Rough figures, taken from calculations and perturbed at random

{"formula": "InGaZnO4", "sg": "P2/m", "case": "+4 state of the interstitial Ti atom, ordered crystalline", "xc": "approximate r2SCAN", "remark": "In r2SCAN a form with the displaced host atom further from the guest, or the host further rearranged, lies up to 0.9 eV below the lowest compact form", "migration barrier (along [0 1 0]) [eV]": 1.39}